# Predictions of a model fitted to DFT for materials that may not exist (not calculations)

ML-r2SCAN+rVV10 predicts that rhombohedral Hf5Mg2Cu3Ga3Sn2 (space group R3m) has a B_0 of 113 GPa.
ML-DFT (r2SCAN) predicts that tetragonal Lu2Gd2MnCo3C4 (space group P-4m2) has a B_0 of 129 GPa.
ML-DFT (r2SCAN) gives hexagonal Nb5As6 (niobium arsenide) (space group P-6m2) a B_0 of 143 GPa.
ML-DFT (r2SCAN) gives monoclinic KCuPSe3 (space group P21/c) a B_0 of 18.4 GPa.